Please note that all values here are machine-learned estimates of the indicated method's results, not actual calculations or measurements. Some random noise has been added.

Estimated hybrid DFT (HSE06) puts the association energy for neutral pair from neutral constituents (positive = bound) for Ga on Hf's site next to interstitial Zr in HfZrO4 (Pc, an ordered alloy) at 6.7 eV.
With estimated hybrid DFT (HSE06), the binding energy (positive if they attract) (between neutral defects) for the Pd-Cu pair (Pd$_{i}$–Cu$_{Ge}$) in quartz-type germanium(IV) oxide is 5.4 eV.
Using estimated DFT (r2SCAN), we find that the work of separation (relaxed separated slabs minus the joined interface, per unit area, with the impurity on its preferred side) for the CuAu(101)/TaB(111) (CrB type) stack with an amount of carbon equivalent to 0.88 ML between the layers (remark: not checked against measurements) is 1.24 J/m^2.
Based on estimated hybrid DFT (HSE06), the binding energy of the complex (neutral defects, positive if bound) for the Feᵢ–Co_{Si} center in diamond cubic silicon is estimated at 1.80 eV.
We consider a vacancy decorated with two S and one N on adjacent substitutional sites in diamond-cubic germanium (No. 227), for which the estimated hybrid DFT (HSE06) total neutral-cluster binding energy is 6.0 eV.
Estimated complex binding energy for neutral defects (energy cost of separating the pair) for an O monovacancy next to substitutional Hf on the In site in bixbyite indium oxide (estimated hybrid DFT (HSE06)): about -1.1 eV.
In the estimated DFT (r2SCAN) description of substitutional silicon on the Ge site at the boundary between Ge(110) and a film of NiSi₂ (remark: an idealized interface), the best-site segregation energy is -0.4 eV.
The entry for a nearest-neighbor Ti(C)–Ti(C) pair in cubic diamond (C) records the estimated hybrid DFT (HSE06) binding energy (positive if they attract) (between neutral defects) as about 1.0 eV.
For the relaxed separation work (lower of the values for leaving the impurity on the film or on the substrate) of a layer of Ni(111) on a substrate of Hf-terminated SrHfO₃(101) (orthorhombic perovskite type) with zirconium at 10.5 atoms per nm² sandwiched between them (remark: not checked against measurements), estimated DFT (r2SCAN) yields about 1.5 J/m^2.
Using estimated DFT (r2SCAN), we find that the interface segregation energy for the NiGe (MnP type)/Ge(111) interface with interstitial hydrogen (remark: an idealized interface) is -0.8 eV.
[estimated DFT (r2SCAN)] The work of adhesion (energy per area to part the interface into relaxed surfaces, leaving the impurity where the energy is lower) for W(110) deposited over carbon at an areal density of 6.0 nm^-2 on ZrN(001) (rock salt type) (remark: not checked against measurements) is about 2.4 J/m^2.
With the estimated DFT (r2SCAN) functional, the segregation energy (energy change on moving the dopant from inside the semiconductor to its most stable interface site) for an interstitial nitrogen atom at the plane of contact between TiAl and Si(100) (remark: an idealized interface) works out to -2.13 eV.
For the E$_{b}$ (> 0 is attractive) for neutral pair from neutral constituents of an In-on-Ge substitution adjacent to an In-on-Ge substitution in rutile germanium dioxide, estimated hybrid DFT (HSE06) yields -0.5 eV.
As for vanadium incorporated on the Ge sublattice neighboring an interstitial Ag atom in zinc blende Si0.5Ge0.5 (alloy with ordered site occupancy), the pair binding energy (neutral pair from neutral constituents, positive = bound) with estimated hybrid DFT (HSE06) comes out at 2.1 eV.
